{"formula": "a-Se-Si (44 at.% Si, balance Se)", "xc": "ML-r2SCAN+rVV10", "remark": "a learned potential made the glass", "elastic modulus (E) [GPa]": 22.5}
{"formula": "amorphous tantalum titanium oxide (Ti/(Ta+Ti) = 0.26)", "xc": "ML-r2SCAN", "remark": "a learned potential made the glass", "static k value": 21.3}
{"formula": "Li8Mg4Ge4NSb15", "sg": "Cm", "case": "(210) surface", "xc": "ML-r2SCAN", "γ_surf [J/m2]": 0.41}
{"formula": "Rb2LiNpS4", "sg": "P2/m", "xc": "ML-r2SCAN", "me* [m₀]": 6.6}
{"formula": "HfS₂(0001)/RbSmSe₂(10-14) interface", "xc": "ML-r2SCAN+rVV10", "remark": "this method failed a lab check", "work of separation W_sep [J/m2]": 0.31}
{"formula": "SrGeO₃/LaScO₃ heterojunction, (001) orientation, at the in-plane lattice constant of CaTiO₃", "xc": "an ML model of a dielectric-dependent hybrid+SOC", "remark": "this method failed a lab check", "conduction-band offset (LaScO₃ minus SrGeO₃) [eV]": 3.82}
{"formula": "Sr₃In₄Tm₂", "sg": "#12", "xc": "ML-r2SCAN", "plasma frequency ωp [eV]": 2.09}
{"formula": "InGaAs (In fraction 0.625)/In₀.₁₈₇₅Al₀.₈₁₂₅As₀.₄₃₇₅Sb₀.₅₆₂₅ heterojunction, (001) orientation, at the in-plane lattice constant of InP", "xc": "ML-HSE06+SOC", "remark": "this method failed a lab check", "valence-band offset (In₀.₆₂₅Ga₀.₃₇₅As minus In₀.₁₈₇₅Al₀.₈₁₂₅As₀.₄₃₇₅Sb₀.₅₆₂₅) [eV]": -0.17}
{"formula": "Ag₂ScSbO₅", "sg": "#5", "case": "neutral V_O center, O-rich", "xc": "ML-r2SCAN+rVV10", "defect formation energy [eV]": 2.93}
{"formula": "interface between AuMo and amorphous Al₂O₃", "xc": "ML-r2SCAN", "remark": "a learned potential made the glass; this method failed a lab check", "effective work function [eV]": 4.51}
{"formula": "Nb₆C₅/3C-SiC(110)", "xc": "ML-r2SCAN with HSE06 band edges", "remark": "this method failed a lab check", "Schottky barrier Φn [eV]": 0.41}
{"formula": "AlIn₇As₂S₁₇", "sg": "#1", "xc": "ML-HSE06", "predicted energy band gap [eV]": 2.04}
{"formula": "P63/mmc MoS2(0001) on P42/mnm FeGa3(101)", "xc": "ML-r2SCAN+rVV10", "remark": "this method failed a lab check", "work of separation W_sep [J/m2]": 0.73}
{"formula": "Cs6AuH5", "sg": "C2/m", "xc": "ML-r2SCAN", "mh* [m₀]": 1.01}
{"formula": "RhTe₂/ZnO(000-1)", "xc": "ML-r2SCAN with HSE06 band edges", "remark": "this method failed a lab check", "Schottky barrier Φn [eV]": 1.72}
{"formula": "RbLiSeO₄", "sg": "#173", "case": "(11-21) face", "xc": "ML-r2SCAN", "ionization potential [eV]": 6.41}